Machine-learning estimates, not calculations

Crystal, Space group, Case, Method, Remark, Result
AlN (aluminum nitride), -, pair made of gallium at the aluminum position and nickel in an interstitial position (Ga_{Al}–Niᵢ), ML-estimated HSE, shallow levels aren't counted, trap depth Ec − Et (2+/+) 4.4 eV
Ge (germanium), -, pair made of substitutional silver and substitutional indium (Ag_{Ge}–In_{Ge}), ML-predicted HSE, shallow levels aren't counted, trap depth Ec − Et (−/2−) 0.25 eV
diamond cubic Si, Fd-3m, Pd on Si's site next to interstitial C, ML-HSE, shallow levels aren't counted, trap depth Ec − Et (0/−) 0.39 eV
anatase titanium dioxide, -, pair made of boron at the titanium position and beryllium at the titanium position (B_{Ti}–Be_{Ti}), ML-estimated HSE, shallow levels aren't counted, trap depth Ec − Et (+/0) 2.77 eV
monoclinic ZrO2, P21/c, Cu on Zr's site next to La on Zr's site, ML-estimated HSE, shallow levels aren't counted, trap depth Ec − Et (2−/3−) 2.79 eV
monoclinic gallium oxide, -, pair made of rhenium at the gallium position and silicon at the gallium position (Re_{Ga}–Si_{Ga}), ML-estimated HSE, shallow levels aren't counted, trap depth Ec − Et (4+/3+) 2.96 eV
cubic boron arsenide, -, pair made of arsenic on the boron site and cadmium at the boron position (As_{B}–Cd_{B}), ML-predicted HSE, shallow levels aren't counted, trap depth Ec − Et (0/−) 0.19 eV
antiferrodistortive strontium titanate, -, pair made of tin at the strontium position and tungsten at the titanium position (Sn_{Sr}–W_{Ti}), ML-predicted HSE, shallow levels aren't counted, trap depth Ec − Et (2+/+) 0.36 eV